Neural-network predictions for real and hypothetical materials (not first-principles results):

Cmc2$_1$ Si$_2$N$_2$O(100) on a Pnma SrSnO$_3$(010) substrate
functional: ML-r2SCAN+rVV10 with HSE06 band edges
valence band discontinuity ΔE$_v$ (positive if higher in Si$_2$N$_2$O): -0.12 eV

Imma SiB$_3$(010) on a P2$_1$/c ZrO$_2$(111) substrate
functional: ML-r2SCAN+rVV10 with HSE06 band edges
valence band discontinuity ΔE$_v$ (positive if higher in SiB$_3$): 2.69 eV

Fd$\bar{3}$m MgAl$_2$O$_4$(111) on a Pnma ScO$_2$H(100) substrate
functional: ML-r2SCAN+rVV10 with HSE06 band edges
valence band discontinuity ΔE$_v$ (positive if higher in MgAl$_2$O$_4$): 0.82 eV

Fm-3m MgO(100) on Pna21 MgSiN2(010)
functional: ML-r2SCAN+rVV10 with HSE06 band edges
valence band discontinuity ΔE$_v$ (positive if higher in MgO): -1.26 eV

P-1 HfZrO4(101) [baddeleyite (-101)] on R3c Ag3AsSe3(11-20)
functional: ML-r2SCAN+rVV10 with HSE06 band edges
valence band discontinuity ΔE$_v$ (positive if higher in HfZrO$_4$): -2.87 eV

P3221 SiO2(10-10) on Ima2 Sr2In2O5(100)
functional: ML-r2SCAN+rVV10 with HSE06 band edges
valence band discontinuity ΔE$_v$ (positive if higher in SiO$_2$): -3.20 eV

R-3m TlErS2(0001) on Ibam Ba2ZnSb2(110)
functional: ML-r2SCAN+rVV10 with HSE06 band edges
remark: 4f levels left out
valence band discontinuity ΔE$_v$ (positive if higher in TlErS$_2$): -1.01 eV

P2/c InTaO4(010) on R-3m Ge4As2Te7(0001)
functional: ML-r2SCAN+rVV10 with HSE06 band edges
valence band discontinuity ΔE$_v$ (positive if higher in InTaO$_4$): -3.01 eV

Fm$\bar{3}$m Na$_2$S(110) on an I$\bar{4}$2d CuGaS$_2$(101) substrate
functional: ML-r2SCAN+rVV10 with HSE06 band edges
valence band discontinuity ΔE$_v$ (positive if higher in Na$_2$S): -1.32 eV

Pnnm FeAs$_2$(010) on a P3$_1$21 GeO$_2$(10$\bar{1}$0) substrate
functional: ML-r2SCAN+rVV10 with HSE06 band edges
valence band discontinuity ΔE$_v$ (positive if higher in FeAs$_2$): 2.81 eV

Pm-3m CsBr(110) on F-43m AlAs(110)
functional: ML-r2SCAN+rVV10 with HSE06 band edges
valence band discontinuity ΔE$_v$ (positive if higher in CsBr): -2.18 eV

P$\bar{3}$m1 SrMg$_2$Sb$_2$(10$\bar{1}$1) on a Fm$\bar{3}$m Na$_2$Te(111) substrate
functional: ML-r2SCAN+rVV10 with HSE06 band edges
valence band discontinuity ΔE$_v$ (positive if higher in SrMg$_2$Sb$_2$): 1.45 eV

Fm$\bar{3}$m Na$_2$O(111) on an I$\bar{4}$2d CuInSe$_2$(101) substrate
functional: ML-r2SCAN+rVV10 with HSE06 band edges
valence band discontinuity ΔE$_v$ (positive if higher in Na$_2$O): -0.38 eV

P$\bar{3}$m1 La$_2$O$_2$S(0001) on a P6$_3$/mmc LiO(0001) substrate
functional: ML-r2SCAN+rVV10 with HSE06 band edges
valence band discontinuity ΔE$_v$ (positive if higher in La$_2$O$_2$S): -0.11 eV

P6$_3$mc InN(0001)B on a C2/c SnNb$_2$O$_6$(001) substrate
functional: ML-r2SCAN+rVV10 with HSE06 band edges
valence band discontinuity ΔE$_v$ (positive if higher in InN): -0.17 eV

Pnma Sr$_2$Sn(001) on a R$\bar{3}$m RbLuS$_2$(10$\bar{1}$4) substrate
functional: ML-r2SCAN+rVV10 with HSE06 band edges
valence band discontinuity ΔE$_v$ (positive if higher in Sr$_2$Sn): 2.79 eV

Pm$\bar{3}$m CsBr(100) on a Pm$\bar{3}$m BaSnO$_3$(100) substrate
functional: ML-r2SCAN+rVV10 with HSE06 band edges
valence band discontinuity ΔE$_v$ (positive if higher in CsBr): -0.13 eV

Fm$\bar{3}$m CaO(100) on a Fm$\bar{3}$m LiI(100) substrate, lattice match 2
functional: ML-r2SCAN+rVV10 with HSE06 band edges
valence band discontinuity ΔE$_v$ (positive if higher in CaO): -0.08 eV

R$\bar{3}$m RbDyS$_2$(10$\bar{1}$4) on a Fm$\bar{3}$m NaBr(100) substrate
functional: ML-r2SCAN+rVV10 with HSE06 band edges
remark: 4f levels left out
valence band discontinuity ΔE$_v$ (positive if higher in RbDyS$_2$): 1.56 eV

R$\bar{3}$m Bi$_2$Te$_2$Se(0001) on a Cmcm KCuO$_2$(110) substrate
functional: ML-r2SCAN+rVV10 with HSE06 band edges
valence band discontinuity ΔE$_v$ (positive if higher in Bi$_2$Te$_2$Se): 0.57 eV

Cmcm InI(001) on a P3$_1$21 AlPO$_4$(10$\bar{1}$0) substrate
functional: ML-r2SCAN+rVV10 with HSE06 band edges
valence band discontinuity ΔE$_v$ (positive if higher in InI): 5.64 eV

P4$_2$/mnm MgF$_2$(101) on an Aea2 Si$_2$CN$_4$(100) substrate
functional: ML-r2SCAN+rVV10 with HSE06 band edges
valence band discontinuity ΔE$_v$ (positive if higher in MgF$_2$): -3.41 eV

F-43m CdS(100) on Fm-3m ThO2(110)
functional: ML-r2SCAN+rVV10 with HSE06 band edges
valence band discontinuity ΔE$_v$ (positive if higher in CdS): 1.27 eV

P2$_1$/m V$_2$O$_5$(001) on a P6$_3$/mmc MoSe$_2$(0001) substrate
functional: ML-r2SCAN+rVV10 with HSE06 band edges
valence band discontinuity ΔE$_v$ (positive if higher in V$_2$O$_5$): -2.38 eV